Estimated by a model fitted to DFT

At the surrogate HSE06 level, interstitial Li immediately neighbouring Y at a site normally held by Hf in monoclinic HfO2 [P21/c] shows a binding energy of the pair in charge state +1 of 0.13 eV.

According to ML-predicted HSE06, C substituting for Mo paired with substitutional Nb on the Mo site at nearest-neighbour distance in 2H-MoS2 [P63/mmc] (remark: shallow levels aren't counted) has a ε(-1/-2) above the valence band maximum of 0.83 eV.

According to surrogate HSE06, the Li_Al substitutional defect adjacent to Sc occupying one Al site in α-Al2O3 (remark: shallow levels aren't counted) has a +2/+1 ionization level above the VBM of 0.13 eV.

At the estimated DFT-HSE06 level, a boron substitutional complexed with vanadium in an interstitial position in cubic diamond (C) shows an E_b (neutral pair from neutral constituents, positive = bound) of 5.25 eV.

At the surrogate r2SCAN level, the Hf_N-V_N pair in TaN (WC-type) shows a migration barrier of 4.96 eV.

At the ML-HSE06 level, Fe replacing a Ga atom beside Br on the O site in monoclinic Ga2O3 (remark: shallow levels aren't counted) shows a transition level above valence band (+1/0) of 3.08 eV.

At the ML-HSE06 level, the nearest-neighbour configuration of F at an interstitial site and Lu substituting for B in BN [F-43m] (remark: shallow levels aren't counted) shows a transition level above valence band (0/-1) of 1.67 eV.

At the ML-HSE06 level, a single Al atom replacing Hf adjacent to substitutional Sr on the Hf site in Hf0.5Zr0.5O2 in hafnia's polar orthorhombic form, with Hf and Zr in alternate (001) planes shows a binding energy when E_F lies at the conduction band's bottom of 0.09 eV.

At the ML-r2SCAN level, the interstitial S atom carrying total charge +1 in CdTe (zinc-blende) shows a migration barrier of 0.52 eV.

According to ML-HSE06, a complex of Lu in place of one Mg atom and Te substituting for O in MgO [Fm-3m] (remark: shallow levels aren't counted) has a transition level above valence band (+5/+4) of 0 eV.

According to ML-predicted HSE06, the nearest-neighbour configuration of substitutional S on the O site and the N-on-O substitution in wurtzite ZnO [P63mc] has an energy gain upon N_O(+3) + S_O(0) → N_O–S_O(+3) of 0.7 eV.

According to ML-estimated r2SCAN, Ge-site Si with an adjacent Ge vacancy, q = +2 in Ge (diamond-cubic) has a migration energy of 1.44 eV.

According to surrogate HSE06, substitutional As on the Si site immediately neighbouring the Pt_Ge substitutional defect in zinc-blende SiGe (an ordered alloy) has a binding energy for As_Si(+1) + Pt_Ge(-2) → As_Si–Pt_Ge(-1) of 1.04 eV.

At the ML-estimated HSE06 hybrid DFT level, interstitial Na next to interstitial vanadium (V, which isn't a vacancy) in diamond cubic Si [Fd-3m] shows a complex binding energy (p-type limit, E_F = E_v, positive if bound) of -0.5 eV.

At the surrogate HSE06 level, Cu on Si's site next to O on Si's site in orthorhombic Si2N2O (remark: shallow levels aren't counted) shows a (-3/-5) level measured from the valence band maximum of 5.44 eV.

According to ML-estimated HSE06, a complex of gallium substituting for zirconium and sodium at a zirconium site in baddeleyite (ZrO2) (remark: shallow levels aren't counted) has a 0/-1 level, VBM-referenced of 0.78 eV.

At the ML-r2SCAN level, Na migration by the interstitial mechanism in YOF [R-3m] (rhombohedral, charge +1) shows a diffusion barrier of 1.95 eV.

At the surrogate HSE06 level, a P_Si substitution next to an extra, interstitial K atom in α-quartz SiO2 shows a charge-neutral pair binding energy of 3.98 eV.

According to surrogate HSE06, a Li_i interstitial beside a Te atom occupying a N site in wurtzite AlN has a complex binding energy for total charge +2 of -0.24 eV.

At the estimated HSE06 level, the nearest-neighbour configuration of the Sc_Ga substitutional defect and a single W atom replacing Ga in α-GaN shows a binding energy when E_F lies at the conduction band's bottom of 0.19 eV.

At the ML-HSE06 level, a nearest-neighbor pair of a Ni interstitial and substitutional Y on the Zn sublattice in zinc-blende ZnSe shows a binding energy evaluated at the conduction band's bottom of 0.12 eV.

According to ML-estimated HSE06, Li on the Ca sublattice with substitutional Se on the F site as its nearest neighbour in fluorite CaF2 has a complex binding energy for total charge -1 of 1.04 eV.

At the ML-estimated r2SCAN level, interstitial Ag with charge +2 in β-Si3N4 shows an energy barrier for diffusion (excluding formation) of 0.16 eV.

At the ML-predicted r2SCAN level, Zr migration by the interstitial mechanism in ZnTe [F-43m] (zinc-blende, charge +2) shows a migration barrier of 1.45 eV.

At the ML-HSE06 level, a nearest-neighbor pair of Sc on the O site and Br at an O site in cubic Sc2O3 [Ia-3] (remark: shallow levels aren't counted) shows a +2/+1 ionization level above the VBM of 3.91 eV.

According to ML-predicted HSE06, W on C's site next to Zn on C's site in 4H-SiC has a fixed-charge binding energy (q = -2) of 0.49 eV.

At the surrogate HSE06 level, interstitial Be next to interstitial Li in cubic BAs [F-43m] shows a binding energy in the neutral charge state of 0.32 eV.

At the estimated r2SCAN level, Sn_int^-2 in AlAs (zinc-blende) shows a migration barrier of 1.19 eV.

At the estimated HSE06 level, a nearest-neighbor pair of Ti on the Ge site and N on the O site in quartz-type GeO2 (remark: shallow levels aren't counted) shows an energy of the +3/+2 transition above the valence band top of 0.69 eV.

According to ML-predicted HSE06 hybrid DFT, Si on W's site next to interstitial vanadium (V, which isn't a vacancy) in 2H-WSe2 [P63/mmc] has an Eb (positive if bound) for EF at the VBM of 0.94 eV.

At the estimated HSE06 level, Ca at a site normally held by Sn in the first coordination shell of substitutional Ti on the Sn site in rutile SnO2 (remark: shallow levels aren't counted) shows an energy of the 0/-1 transition above the valence band top of 1.01 eV.

According to ML-predicted HSE06, a nearest-neighbor pair of interstitial F and a S_O substitution in bixbyite In2O3 [Ia-3] has an association energy for S_O(0) + F_i(-1) → S_O–F_i(-1) of 0.26 eV.